1. Fe5NiRh6 in Pm-3m, (110) surface: ML-r²SCAN surface energy 2.32 J m-2
2. Cs7RbTl8Te8 in C2/m, #12, (20-1)-oriented surface: ML-r2SCAN+rVV10 surface energy 0.24 J m-2
3. CdNi4Al2Ge in R-3m, #166, (11-20)-oriented surface: ML-r²SCAN surface energy 1.23 J m-2
4. Li6Pd in R-3m, #166, (10-11)-oriented surface: ML-r²SCAN surface energy 0.56 J m-2
5. Ni3PdZn4 in P2_1/m, #11, (110)-oriented surface: ML-r²SCAN surface energy 1.60 J m-2
6. MgCdTeSe in R3m, (01-15) surface: ML-r2SCAN+rVV10 surface energy 0.58 J m-2
7. YHfNi2Al4 in Amm2, (102) surface: ML-r²SCAN surface energy 1.84 J m-2
8. CsAsP2O7 in C2, #5, (22-1)-oriented surface: ML-r2SCAN+U surface energy 0.38 J m-2